Crystal; Space group; Case; Method; Remark; Result
amorphous Al54Ta24Si22 oxynitride with 19% N; -; -; an ML model of a learned potential; -; density 4.32 g/cm³
amorphous Si66Hf34 oxide; -; -; an ML model of a learned potential; -; density 3.52 g/cm³
MgBa2S3; Cmc21; Ba on S's site, in the growth that favours it most; ML-r²SCAN+rVV10 with HSE06 band edges; further charges may be stable; formation energy with Fermi level in mid gap 1.52 eV
Fe4PbO8; C2/m, no. 12; -; ML-HSE06; -; predicted band gap 2.52 eV
Mo alloyed with Cl (T = 850 K); -; -; ML-r²SCAN; -; free energy of segregation to grain boundaries -2.20 eV
monolayer ZrS3 on Zn(10-10); -; -; ML-r²SCAN+rVV10; -; unrelaxed work of separation 0.38 J/m²
Ra3CaO4; Cmmm; -; ML-r²SCAN; -; static dielectric constant 51.0
amorphous NbTeS (atomic ratio Nb:Te:S = 28:61:11); -; -; ML-r²SCAN with HSE06's shift; "a learned potential made the glass; this method failed a lab check"; predicted Tauc gap 1.10 eV
amorphous Al51Hf25Sn24 oxynitride with 23% N; -; -; ML-r²SCAN+rVV10; a learned potential made the glass; Young's modulus 153 GPa
Fr2Sc2UTe6; C2/m; -; ML-r²SCAN+rVV10; -; predicted band gap 0.65 eV
ZnF2 (100)/Cu2ZnSiTe4 (001) stack; -; -; ML-r²SCAN+rVV10 with HSE06 band edges; -; valence offset (film less substrate) -5.25 eV
film of Rh (001) on YAlO3 (001) (orthorhombic perovskite type); -; -; ML-r²SCAN+rVV10; this method failed a lab check; work of separation 1.85 J/m²
BaPdS2 (110)/Rb2O (111) stack; -; -; ML-r²SCAN+rVV10 with HSE06 band edges; -; valence offset (film less substrate) -0.02 eV
Al2CdTe4; I-4, no. 82; Er atom occupying a Te lattice site; ML-HSE06; "further charges may be stable; 4f levels left out"; transition level above valence band (0/-1) 1.73 eV
Ni2RuO4(TeO3); P21; -; ML-r²SCAN; without LO-TO splitting; highest zone-center phonon frequency 791 cm⁻¹
amorphous CuNiZr (atomic ratio Cu:Ni:Zr = 74:15:11); -; -; ML-r²SCAN; a learned potential made the glass; formation energy -0.02 eV/atom